Estimated by a model fitted to DFT

Compound	Theory	Remark	W_sep [J/m2]
Sr(111) on NiSi2(111) (fluorite structure)	ML-estimated r²SCAN+rVV10	this method has passed no lab check, and failed one on pairs that react	2.03
GaAs (110) with a TaSi2 (10-10) overlayer	ML-estimated r²SCAN+rVV10	this method failed a lab check: work of separation	1.77
TiGa3 (001) with a HfH2 (112) overlayer	ML-estimated r²SCAN+rVV10	-	2.33
Pd3Sn (110) with a hexagonal NbN (10-11) overlayer	ML-estimated r²SCAN+rVV10	-	3.7
Sr (111)/LiNbO3 (11−20)	ML-estimated r²SCAN+rVV10	this method failed a lab check: a work of adhesion's change between two substrates	1.51
Fm-3m LuS(100) on P63/mcm Hf5Ge3(10-10)	ML-estimated r²SCAN+rVV10	-	2.36
ε-GaSe (0001) with a tetragonal YSi2 (101) overlayer	ML-estimated r²SCAN+rVV10	this method failed a lab check: work of separation	0.61
HfMo2 (111) with a FePt (101) overlayer	ML-estimated r²SCAN+rVV10	-	4.76
GaGeTe (0001) with an AlF3 (01-12) overlayer	ML-estimated r²SCAN+rVV10	-	0.21
YbIn (110) with a Mg (10-10) overlayer	ML-estimated r²SCAN+rVV10	-	1.59
Ce (001)/Ti2N (101)	ML-estimated r²SCAN+rVV10	this method has passed no lab check, and failed one on pairs that react	2.8
ZnAl2S4 (110) with a LiB3O5 (100) overlayer	ML-estimated r²SCAN+rVV10	-	1.18
LaOBr (001) with a Co2MnSn (100) overlayer	ML-estimated r²SCAN+rVV10	this method failed a lab check: work of separation	0.71
NaCl (110) with a Mg2Si (110) overlayer	ML-estimated r²SCAN+rVV10	-	0.42
ZrIr3 (100) with a PdAs2 (100) overlayer	ML-estimated r²SCAN+rVV10	-	3.32
Os (0001)/Mo2N (101)	ML-estimated r²SCAN+rVV10	this method has passed no lab check, and failed one on pairs that react	4.53
TbHg (100) with an Au (100) overlayer	ML-estimated r²SCAN+rVV10	-	3.34
tetragonal PbTiO3 (210) with a ZrSi (010) overlayer	ML-estimated r²SCAN+rVV10	this method failed a lab check: work of separation	1.46
Sn (101) with a Zr2Si (101) overlayer	ML-estimated r²SCAN+rVV10	-	2.68
rhombohedral Al2O3 (0001) with a HfIr3 (111) overlayer	ML-estimated r²SCAN+rVV10	this method failed a lab check: work of separation	2.15
trigonal La2O3 (0001) with a NbIr (100) overlayer	ML-estimated r²SCAN+rVV10	this method failed a lab check: work of separation	1.81
Si2N2O (010) with a hexagonal C (0001) overlayer	ML-estimated r²SCAN+rVV10	this method failed a lab check: work of separation	0.32
Bi2In4S9 (100) with a CsPbCl3 (100) overlayer	ML-estimated r²SCAN+rVV10	-	0.27
Pd2Si (0001) with a MnAs (10-11) overlayer	ML-estimated r²SCAN+rVV10	-	2.18
Sm (0001) with a Zr2Ni (110) overlayer	ML-estimated r²SCAN+rVV10	-	2.84
TiTc (111) with an AuSn4 (001) overlayer	ML-estimated r²SCAN+rVV10	-	3.52
Ir(001) on B-ended Ta2B(001) (CuAl2 structure)	ML-estimated r²SCAN+rVV10	this method has passed no lab check, and failed one on pairs that react	5.96
Fe (110) with a NiSi (011) overlayer	ML-estimated r²SCAN+rVV10	-	3.9
Si (100) with an In (101) overlayer	ML-estimated r²SCAN+rVV10	this method failed a lab check: work of separation	1.45
Ge (110) with a VH2 (110) overlayer	ML-estimated r²SCAN+rVV10	this method failed a lab check: work of separation	2.19
ZnTe (110) with a Ca3PN (100) overlayer	ML-estimated r²SCAN+rVV10	-	0.81
ZnWO4 (010) with a V3Sb (110) overlayer	ML-estimated r²SCAN+rVV10	this method failed a lab check: work of separation	2.42